# Approximate values from a learned model for possibly hypothetical materials (not simulated directly)

compound & space group & system & method & ΔE_f [eV] \\
\hline
Cd4TeSe2S & I-42m & neutral Cd vacancy, Cd-rich & ML-r²SCAN+rVV10 & 3.33 \\
TlNdSe2 & R-3m & neutral vacancy on the Se sublattice (V_Se), μ_Se at the Se-rich limit & ML-r²SCAN+rVV10 & 4.36 \\